Learned estimates of DFT results for possibly hypothetical materials (not first-principles results)

At the ML-r2SCAN+U level, O6 Pd1 Te1 Ti1 (P-31c) shows a vibrational energy at 0 K of 71.0 meV atom⁻¹.
According to ML-r2SCAN+rVV10, Ba4GeP4 (P-43n) has a vibrational energy at 0 K of 27.7 meV atom⁻¹.
At the ML-r2SCAN meta-GGA level, K2 O13 Zr6 (C2/m) shows a vibrational energy at 0 K of 64.0 meV atom⁻¹.
At the ML-r2SCAN+U level, Al2 Ba1 O4 (Cmc21) shows a vibrational energy at 0 K of 77 meV atom⁻¹.
At the ML-r2SCAN meta-GGA level, Cr9 Cu1 Ge2 (P-3c1) shows a vibrational energy at 0 K of 37.9 meV atom⁻¹.
At the ML-r2SCAN+rVV10 level, Ag2 Se3 Si1 (Cc) shows a vibrational energy at 0 K of 28.8 meV atom⁻¹.
According to ML-r2SCAN meta-GGA, C24H28N2 (P-1) has a vibrational energy at 0 K of 209 meV atom⁻¹.
According to ML-r2SCAN meta-GGA, N4 Sc3 Ta1 (R-3m) has a vibrational energy at 0 K of 69.1 meV atom⁻¹.
At the ML-r2SCAN meta-GGA level, Ir2 Sr1 (Fd-3m) shows a vibrational energy at 0 K of 20.5 meV atom⁻¹.
According to ML-r2SCAN meta-GGA, Al2 Ni5 Y1 (I4/mmm) has a vibrational energy at 0 K of 38.5 meV atom⁻¹.
At the ML-r2SCAN+rVV10 level, W2ZnF12 (P-1) shows a vibrational energy at 0 K of 53.7 meV atom⁻¹.
According to ML-r2SCAN meta-GGA, O5 Sn1 Te1 (C2/c) has a vibrational energy at 0 K of 75 meV atom⁻¹.
At the ML-r2SCAN+rVV10 level, Cl5 I1 Rb2 Re1 (I4mm) shows a vibrational energy at 0 K of 25.1 meV atom⁻¹.
According to ML-r2SCAN+U, MgCa2F6 (R-3) has a vibrational energy at 0 K of 50.6 meV atom⁻¹.
According to ML-r2SCAN meta-GGA, Cu1 O2 Zn1 (C2/m) has a vibrational energy at 0 K of 55.7 meV atom⁻¹.
According to ML-r2SCAN meta-GGA, ZnCd3O4 (I-42m) has a vibrational energy at 0 K of 50.0 meV atom⁻¹.
According to ML-r2SCAN+rVV10, Ba6 S5 Se1 (C2/m) has a vibrational energy at 0 K of 23.5 meV atom⁻¹.
According to ML-r2SCAN+rVV10, C21H16FN (P-1) has a vibrational energy at 0 K of 209 meV atom⁻¹.
According to ML-r2SCAN+U, CoAl4Sm2O10 (P21/c) has a vibrational energy at 0 K of 78 meV atom⁻¹.
At the ML-r2SCAN meta-GGA level, Mn2 S4 Sn1 Zn1 (I-42m) shows a vibrational energy at 0 K of 33.9 meV atom⁻¹.
According to ML-r2SCAN+rVV10, Pu1 Se8 Te2 Th1 (P2/m) has a vibrational energy at 0 K of 21.6 meV atom⁻¹.
According to ML-r2SCAN+U, Cr2 O6 Rh1 Sc1 (R3) has a vibrational energy at 0 K of 74.2 meV atom⁻¹.
At the ML-r2SCAN meta-GGA level, Na10SrGa12 (I-43m) shows a vibrational energy at 0 K of 23.4 meV atom⁻¹.
According to ML-r2SCAN+rVV10, Be1 Cu2 Ge1 Te4 (I-42m) has a vibrational energy at 0 K of 31.3 meV atom⁻¹.